Estimates for ideal, clean interfaces

| Formula | Method | Work of interfacial separation [J/m²] |
|---|---|---|
| platinum digermanide (101)/α-W(110) junction | ML-estimated r2SCAN+rVV10 | 3.64 |
| calcium zirconate (100)/copper tantalum selenide (110) junction | ML-estimated r2SCAN+rVV10 | 0.94 |
| gold(100)/AuSn(10-11) junction | ML-estimated r2SCAN+rVV10 | 1.95 |
| La4Ti3O12(10-14)/beryllium aluminate (101) junction | ML-estimated r2SCAN+rVV10 | 1.97 |